A fitted model's guesses for possibly hypothetical materials (not calculations).

When the Rh(111)–Bi2Te3 monolayer interface is calculated with ML-r2SCAN+rVV10, the ideal work of separation (unrelaxed) is 1.89 J/m^2.